According to ML-DFT (r2SCAN), the interface between ErAs and β-Ga2O3(010) has an interface energy E_int of -0.56 J/m2. According to ML-DFT (r2SCAN), the interface between CuAl2 and InP(110) has an interface energy E_int of 0.72 J/m2. At the ML-DFT (r2SCAN) level, the interface between LaTe and InP(110) shows an interface energy E_int of 0.07 J/m2. According to ML-DFT (r2SCAN), the interface between Ti2N and AlSb(001) has an interface energy E_int of 1.12 J/m2. According to ML-DFT (r2SCAN), the interface between HfCo2 and α-Ga2O3(0001) has an interface energy E_int of -2.41 J/m2. According to ML-DFT (r2SCAN), the interface between CoAl and ZnS(001) has an interface energy E_int of 1.11 J/m2. According to ML-DFT (r2SCAN), Na on GaSb(110) has an interface energy E_int of -1.13 J/m2. According to ML-DFT (r2SCAN), the interface between PdZn and Cd2SeTe(110) has an interface energy E_int of 0.87 J/m2. According to ML-DFT (r2SCAN), YAs on AlSb(110) has an interface energy E_int of 0.67 J/m2. According to ML-DFT (r2SCAN), Zr2Cu on 6H-SiC(0001) has an interface energy E_int of 0.85 J/m2. At the ML-DFT (r2SCAN) level, the interface between Sc and InGaAs2(110) shows an interface energy E_int of -3.19 J/m2. According to ML-DFT (r2SCAN), MgIr2 on AlP(001) has an interface energy E_int of 0.62 J/m2.